Estimated by a model fitted to DFT

Formula	Symmetry	Case	Theory	Migration barrier [eV]
α-quartz silicon dioxide	P3221	cadmium interstitial migration, net charge 0	estimated HSE06 hybrid DFT	0.18
polar orthorhombic hafnia	Pca21	migration of the Y_Hf–V_Hf pair, net charge -5	ML-r2SCAN meta-GGA	2.77
diamond-cubic silicon	Fd-3m	nitrogen interstitial migration, net charge 0	ML-r2SCAN meta-GGA	1.09
fluorite-type nickel disilicide	Fm-3m	migration of the Ga_Ni–V_Ni pair	ML-estimated r2SCAN meta-GGA	3.45
tetragonal zirconium dioxide	P42/nmc	magnesium interstitial migration, doubly positive	ML-predicted r2SCAN meta-GGA	2.05
YOF	R-3m	As migration by the interstitial mechanism, rhombohedral, charge +3	ML-estimated HSE06 hybrid DFT	1.85
fluorite-type calcium fluoride	Fm-3m	migration of the Hf_Ca–V_Ca pair, net charge 0	estimated r2SCAN meta-GGA	2.79
zircon-type ZrSiO4	I41/amd	germanium interstitial migration, net charge 0	ML-estimated HSE06 hybrid DFT	0.41
rutile germania	P42/mnm	carbon interstitial migration, doubly positive	ML-estimated r2SCAN meta-GGA	1.69
zinc blende indium(III) phosphide	F-43m	sulfur interstitial migration, doubly negative	ML-estimated HSE06 hybrid DFT	1.14
fluorite-type cobalt disilicide	Fm-3m	migration of the Zr_Si–V_Si pair	ML-estimated r2SCAN meta-GGA	2.1
zinc blende boron arsenide	F-43m	migration of the Be_B–V_B pair, doubly positive	estimated r2SCAN meta-GGA	3.04